Rough figures, taken from calculations and perturbed at random

Formula, Space group, Case, Functional, Three-dimensional migration energy [eV]
GaAs, F-43m, "Cr migration by the interstitial mechanism, zinc-blende, charge +1, unpaired electrons: 5", approximate r2SCAN meta-GGA, 0.52